Estimates, from a fitted model

Columns: ML-estimated band gap [eV]; ML-estimated bulk modulus [GPa]; ML-estimated mean atomic volume [Å³]; ML-estimated formation enthalpy [eV/atom]; ML-estimated thermal conductivity λ [W/(m K)]
CrAsTeSe2: 0.60 38 23.3 -0.36 1.3
Rb4TcBi3O10 (rubidium technetium bismuth oxide): 2.34 29 19.74 -1.60 0.8
Cs0.4GdK0.6MgSe3 (Cmcm): 3.08 30 29.3 -1.80 1.1
In0.05Ga0.95As (indium gallium arsenide): 1.33 72 22.9 -0.40 17
TiH8N1.9O0.1Cl5: 2.85 14 13.77 -0.91 1.3
Ba3SmInCl6O27: 6.37 34 14.63 -1.04 1.2
TlCl0.02I0.98: 2.71 18 37.7 -0.66 0.46
K3CoO2: 1.45 35 21.4 -1.29 1.6